{"compound": "Zn2Fe5B2", "space_group": "Cmce, orthorhombic", "system": "(041) slab", "method": "ML-r2SCAN", "work function [eV]": 4.57}